Estimates, from a fitted model

For each compound: ML-estimated electron affinity [eV]; ML-estimated thermal conductivity λ [W/(m K)]; ML-estimated bulk modulus B [GPa]; ML-estimated volume per atom [Å^3]
CuRb: 1.9 25.0 9.6 37.5
RuS₁.₈₀₅Se₀.₀₉₅: 4.5 14.1 185 14.87
CaEu₄S₉Si₂: 3.0 1.25 50 23.5
TiH6CNCl3: 3.8 1.55 11.9 13.52
Tb0.01Nd1.99S3: 4.6 1.72 83 23.4
Cl₃F₆NOS: 4.6 0.90 8.1 17.05